Surrogate-model predictions

| compound | symmetry | case | theory | remark | result |
|---|---|---|---|---|---|
| alpha-quartz SiO2 | P3221 | nearest-neighbor pair of gallium replacing a silicon atom and a Br_O substitution | surrogate HSE06 | shallow levels aren't counted | location of ε(0/-2) above the valence band edge 6.76 eV |
| polar orthorhombic HfO2 | - | nearest-neighbor pair of Li in place of one Hf atom and a La atom occupying a Hf site | estimated HSE06 | shallow levels aren't counted | +1/0 charge-state transition energy above the VBM 0.57 eV |
| theta-Al2O3 | - | Br on O's site next to C on Al's site | estimated HSE06 | shallow levels aren't counted | -2/-3 level relative to the VBM 6.19 eV |
| β-Si3N4 | - | Lu on Si's site next to interstitial H | estimated HSE06 | shallow levels aren't counted | energy of the 0/-2 transition above the valence band top 4.11 eV |